Estimated by a model fitted to DFT

I4/mcm TlInTe2(100) on R-3m Th3N4(01-15)
functional: estimated r2SCAN+rVV10
work of separation (WoS): 0.55 J/m^2

HfSiS(001) [P4/nmm]/Ni$_3$C(11$\bar{2}$3) [R$\bar{3}$c]
functional: estimated r2SCAN+rVV10
work of separation (WoS): 1.91 J/m^2